Estimates, from a fitted model

Columns: ML-estimated enthalpy of formation from the elements [eV atom⁻¹]; ML-estimated bulk modulus B [GPa]
Tl$_5$Se$_3$ = -0.32 23.1
TlGdTe2 = -1.16 31.7
Mn$_2$W (No. 194) = 0.00 231
ErBrO = -3.28 44.9
FeAsS$_4$ (No. 141) = -0.30 34.6
NiPd$_4$ = -0.03 187
NaAlH$_2$CS$_5$ = -0.61 15.2
BiS3SbSe = -0.28 31.8
RbAl$_2$F$_7$ = -3.77 60
NbAl$_{1.4}$Cu$_{0.6}$ = -0.43 158
BaSiI$_3$Cl$_9$ = -1.16 11.1
Sr9ZrSe3S8 = -2.33 50
Ta$_2$Fe$_{0.4}$Cr$_{0.6}$O$_6$ (No. 136) = -2.82 192
Ge$_4$S$_9$ = -0.40 17.9
Zn$_2$Sn = -0.01 57
ScOCl = -3.34 42.5
Sc$_2$P (No. 139) = -1.23 93
LiCu$_3$ = -0.05 94
Lu$_3$ScBCl$_3$O$_6$ = -3.36 95
La$_3$O$_4$ = -3.71 111
CrCa$_5$O$_8$ = -2.95 101
P$_3$NCl$_{12}$ = -0.75 7.7
Au$_2$Pb$_4$S$_7$ = -0.30 34.9
Sr$_{0.95}$Hg$_{0.05}$I$_2$ = -1.89 19.8